Estimated by a model fitted to DFT

ML-predicted HSE predicts that the C_{i}-Zn_{Si} associate in low quartz (silicon dioxide) has a binding energy (positive if they attract) (between neutral defects) of 5.69 eV.
ML-predicted r²SCAN gives Lu_{i} diffusion in polar orthorhombic hafnia (Pca2_1) (3+ charge state) a migration barrier of 2.49 eV.